Task: estimate the ML-r2SCAN result for Cd₄Np₄SbAs₃O₂₄ (P1̄, no. 2).
Answer: ε∞ (r2SCAN) 4.49

Q: What does ML-r2SCAN and HSE06 give for EuC4F7 (Pmn21)?
A: The ε∞ is 2.25.

Q: What does ML-HSE06 give for Zr₃PdO₈ (P1, no. 1)?
A: The ε∞ is 5.73.

Q: What does ML-r2SCAN give for Mg₄TeS₃ (R3m, no. 160)?
A: The ε∞ (r2SCAN) is 4.21.

Task: estimate the ML-PBE0 result for Ruddlesden–Popper Zr₂Ba₃O₇.
Answer: ε∞ 3.99

Task: estimate the ML-r2SCAN result for monoclinic Tm₂O₃.
Answer: ε∞ (r2SCAN) 4.08

Q: What does ML-r2SCAN give for Al₂Ag₂Te₃Se (Fmm2, no. 42)?
A: The ε∞ (r2SCAN) is 7.29.

Task: estimate the ML-HSE06 result for Hf7NiMo4O24 (P-1).
Answer: ε∞ 5.33

Q: What does ML-r2SCAN give for BeMg₃As₃N₅ (P3, no. 143)?
A: The ε∞ is 6.30.

Task: estimate the ML-r2SCAN result for Mo₃CdS₄ (P1̄, no. 2).
Answer: ε∞ (r2SCAN) 13.6

Task: estimate the ML-HSE06, on the structure from r2SCAN result for K₃TaNb₂In₆O₁₈ (P1̄, no. 2).
Answer: ε∞ (HSE06) 3.55

Task: estimate the ML-HSE06 result for MgPSeSO (Pnma, no. 62).
Answer: ε∞ 4.27

Q: What does ML-HSE06 give for α-Cu₄BaS₃?
A: The ε∞ is 7.52.

Task: estimate the ML-r2SCAN+U and HSE06 result for V(BF4)F (C2/c).
Answer: ε∞ 1.91

Task: estimate the ML-r2SCAN result for InSeF (C2/m, no. 12).
Answer: ε∞ (r2SCAN) 4.81

Q: What does ML-HSE06 give for In₆Cr₂Zn₃MgO₁₆ (I4mm, no. 107)?
A: The ε∞ is 4.03.

Q: What does ML-HSE06 give for Ga2Se2S (C2/m)?
A: The ε∞ is 5.96.

Task: estimate the ML-r2SCAN result for NbRaF₇ (P2₁/m, no. 11).
Answer: ε∞ 2.49

Q: What does ML-HSE06 give for AlCuSrF₇ (C2/c, no. 15)?
A: The ε∞ is 2.12.

Task: estimate the ML-HSE06 result for KLaP4O12 (P21).
Answer: ε∞ 2.48

Q: What does ML-HSE06 give for AgYSrTe₂O (Cmcm, no. 63)?
A: The ε∞ is 7.05.

Task: estimate the ML-HSE06 result for AlMg₂AgTe₄ (I4̄2m, no. 121).
Answer: ε∞ 6.00

Q: What does ML-r2SCAN and r2SCAN+rVV10 give for Sr₃SbBr₃ (Cc, no. 9)?
A: The ε∞ is 4.63.

Q: What does ML-r2SCAN give for MgSrBaSbAs (Cmc2₁, no. 36)?
A: The ε∞ (r2SCAN) is 8.2.